Q: What does ML-r²SCAN+U give for CrAgGe₂O₆ [C2/c, No. 15]?
A: The bulk modulus is 123 GPa.

Task: estimate the ML-DFT (r2SCAN) result for HgZn₂P₂O₈ [P1̄, No. 2].
Answer: static k value 8

Task: estimate the ML-r²SCAN+rVV10 result for AlGaIr₂Ba [P4/nmm, No. 129].
Answer: predicted E_g 0.0 eV

Q: What does ML-hybrid DFT (HSE06) give for BaGe(PO4)2 [C2/m]?
A: The electronic part of the relative permittivity (ε_el) is 2.7.

Q: What does ML-DFT (r2SCAN) give for SnZnCa₄La₂ [P3̄m1, No. 164]?
A: The shear modulus μ is 18 GPa.

Q: What does ML-r²SCAN+rVV10 give for a-Ge₀.₁₆Sb₀.₃₂Se₀.₅₂ (remark: a learned potential made the glass)?
A: The ρ is 5.1 g/cc.

Task: estimate the ML-DFT (r2SCAN) result for Ta₅As₆ [P6₃/mcm, No. 193].
Answer: average linear thermal expansion coefficient at 300 K 8 ×10⁻⁶ K⁻¹

Q: What does ML-r²SCAN+rVV10 give for YVO₄(100) (zircon type) covered by Os(0001) (remark: this method failed a lab check)?
A: The work of separation (WoS) is 1.0 J/m^2.

Task: estimate the ML-r²SCAN+rVV10 result for the TiTe₂–single-layer MoSe₂ interface.
Answer: work of adhesion W_adh for rigid separation 0.3 J/m^2

Q: What does ML-DFT (r2SCAN) give for VIr3 on O-terminated diamond(111)?
A: The energy per unit interface area is -2.0 J/m^2.

Task: estimate the ML model of the study of adsorption in HSE06 (starting from r²SCAN's structures) result for the Nb₃RbO₈ (001) surface [Pnma, No. 62].
Answer: E_ads of OH (HSE06) 2.5 eV

Q: What does ML-r²SCAN+rVV10 give for the La₄Ge₃N₂ (100) surface [P2₁/m, No. 11]?
A: The work function is 2.9 eV.

Q: What does ML-DD-RSH-CAM give for a tin vacancy defect in Sn₂PdNiHf₂ [Pm, No. 6] (remark: further charges may be stable)?
A: The acceptor ionization energy (0/−) is 0.3 eV.

Q: What does ML-r²SCAN+rVV10 with HSE06 band edges give for Ho on Hf's site in HfTe2 [P-3m1] (in the growth that favours it most) (remark: further charges may be stable)?
A: The formation energy (E_F = E_g/2) is 0.2 eV.

Q: What does ML-DFT (r2SCAN) give for Al₃Y₂Pr [P6/mmm, No. 191]?
A: The electron-phonon resistivity at 300 K is 46 μΩ-cm.

Task: estimate the ML-DFT (r2SCAN) result for Sn₃Lu₂Ca₃Ba₂O₁₄ [Cc, No. 9].
Answer: formation energy per atom -2.9 eV/atom

Task: estimate the ML-hybrid DFT (HSE06) result for ZnMg₂Tl₂S₄ [C2/c, No. 15].
Answer: predicted E_g 2.5 eV

Q: What does ML-DFT-PBEsol give for Ru₄V₃Sc₂La₂C₆ [P1, No. 1]?
A: The bulk modulus is 177 GPa.

Q: What does ML-DFT (r2SCAN) give for the PtCo₂La₅ (013) surface [Amm2, No. 38]?
A: The work function is 2.7 eV.

Task: estimate the ML-DFT (r2SCAN) result for amorphous Fe₀.₇₅Ta₀.₁₈Zr₀.₀₇ alloy (remark: a learned potential made the glass).
Answer: formation energy E_f 0.1 eV/atom

Task: estimate the ML-r²SCAN+rVV10 with HSE06 band edges result for the W(100)–single-layer SnS₂ interface (remark: this method failed a lab check).
Answer: n-type Schottky barrier height 0.7 eV

Q: What does ML-DFT (r2SCAN) give for GaCdMgLiO₄ [P2/m, No. 10]?
A: The shear modulus μ is 70 GPa.

Q: What does ML-DFT (r2SCAN) give for Pd7In2Ga2 [P-1]?
A: The unscreened plasma frequency is 4.8 eV.

Q: What does ML-DFT (r2SCAN) give for the GaHf₂H (001) surface [Pmma, No. 51]?
A: The surface energy γ is 1.4 J/m^2.